| compound | symmetry | theory | shear modulus μ [GPa] |
|---|---|---|---|
| Y₄NbGaAu₂O₃ | Pm, monoclinic | ML-DFT-r2SCAN | 46 |